# A fitted model's guesses (not simulated directly)

| Formula | Space group | System | Method | Ionization potential (IP) [eV] |
|---|---|---|---|---|
| TiScO3Cl | No. 12 | (001) facet | ML-r2SCAN meta-GGA | 8.09 |
| Fe6Y17SbO36 | No. 1 | (10-1) facet | ML-r2SCAN+D4 | 3.83 |
| Sr6Zr2SnO10S2 | P-1 | (100) surface | ML-r2SCAN meta-GGA | 5.20 |
| VCu2RbSeTe3 | No. 40 | (010) facet | ML-r2SCAN meta-GGA | 4.02 |